Machine-learning estimates, not calculations

monoclinic HfO2, As on Hf's site next to Sc on Hf's site by ML-HSE06 -> fixed-charge binding energy (q = +1) 0.31 eV
4H-SiC, Bi_C-H_i complex by ML-HSE06 -> equilibrium binding energy at the valence band's top -0.13 eV